ML estimates for possibly hypothetical materials.

Formula & Space group & Theory & Poisson's ratio \\
\hline
SbGaO$_{3}$ & R3c & ML-r2SCAN+U & 0.301 \\
Sr$_{2}$CuRh$_{3}$S$_{8}$ & Cm & ML-DFT (r2SCAN) & 0.348 \\
HfZrNpTiSi$_{4}$P$_{4}$ & P4mm & ML-DFT (r2SCAN) & 0.204 \\
ZrPtCu$_{3}$ & P2/m & ML-DFT (r2SCAN) & 0.351 \\
Sr3Cu12IrPt2 & C2/m & ML-DFT (r2SCAN) & 0.329 \\
Nb$_{5}$Sn$_{4}$ & I4/mmm & ML-DFT (r2SCAN) & 0.290 \\
AgMgAlTe$_{3}$ & Cm & ML-r2SCAN+rVV10 & 0.352 \\
Y2Ta9Mn24V13Co6 & P3m1 & ML-DFT (r2SCAN) & 0.211 \\